A fitted model's guesses for materials that may not exist:

Calculations on amorphous Ge38Al37Si20B5 oxide with ML-r²SCAN+rVV10 (remark: a learned potential made the glass) yield a density of 3.21 g/cm³.
With ML-r²SCAN+rVV10, we obtain for Se-Sb-Ge glass (36 at.% Sb and 25 at.% Ge, balance Se) (remark: a learned potential made the glass) a density of 5.28 g/cm³.
With ML-r²SCAN+rVV10, we obtain for amorphous In70Ga15Al9Zn6 oxide (remark: a learned potential made the glass) a density of 6.32 g/cm³.
Calculations on non-crystalline Fe-V-Co-P (16 at.% V, 11 at.% Co and 11 at.% P, balance Fe) with ML-DFT-r2SCAN (remark: a learned potential made the glass) yield a density of 7.31 g/cm³.
Calculations on amorphous Fe73Te27 oxynitride with 13% N with ML-r²SCAN+rVV10 (remark: a learned potential made the glass) yield a density of 5.27 g/cm³.
Calculations on SiAlCaON glass (23.9 at.% Si, 16.2 at.% Al, 2.6 at.% Ca, 23 at.% O and 34.4 at.% N) with ML-r²SCAN+rVV10 (remark: a learned potential made the glass) yield a density of 2.97 g/cm³.
With ML-r²SCAN+rVV10, we obtain for amorphous Co59Zr41 oxynitride with 30% N (remark: a learned potential made the glass) a density of 5.66 g/cm³.
With ML-r²SCAN+rVV10, we obtain for Ti-Si-O glass (cation ratio Ti:Si = 73:27) (remark: a learned potential made the glass) a density of 3.35 g/cm³.
Calculations on AlSiHfON glass (17.8 at.% Al, 14.6 at.% Si, 7.1 at.% Hf, 41.1 at.% O and 19.4 at.% N) with ML-r²SCAN+rVV10 (remark: a learned potential made the glass) yield a density of 4.40 g/cm³.
With ML-r²SCAN+rVV10, we obtain for SiLaON glass (29.4 at.% Si, 8.8 at.% La, 41.4 at.% O and 20.4 at.% N) (remark: a learned potential made the glass) a density of 3.71 g/cm³.
Calculations on titanium barium oxide glass (Ti$_{0.54}$Ba$_{0.46}$O$_{1.54}$) with ML-r²SCAN+rVV10 (remark: a learned potential made the glass) yield a density of 4.62 g/cm³.
With ML-r²SCAN+rVV10, we obtain for calcium boron oxide glass (Ca$_{0.51}$B$_{0.49}$O$_{1.245}$) (remark: a learned potential made the glass) a density of 2.76 g/cm³.
Calculations on amorphous Fe77P15Si8 with ML-DFT-r2SCAN (remark: a learned potential made the glass) yield a density of 7.01 g/cm³.
Calculations on non-crystalline Ca-Zr-Cu-Ti (24 at.% Zr, 19 at.% Cu and 8 at.% Ti, balance Ca) with ML-DFT-r2SCAN (remark: a learned potential made the glass) yield a density of 3.15 g/cm³.
With ML-r²SCAN+rVV10, we obtain for SiCaON glass (30.3 at.% Si, 6.2 at.% Ca, 57.2 at.% O and 6.4 at.% N) (remark: a learned potential made the glass) a density of 2.51 g/cm³.
Calculations on silicon lanthanum tantalum oxide glass (Si$_{0.63}$La$_{0.33}$Ta$_{0.04}$O$_{1.855}$) with ML-r²SCAN+rVV10 (remark: a learned potential made the glass) yield a density of 4.09 g/cm³.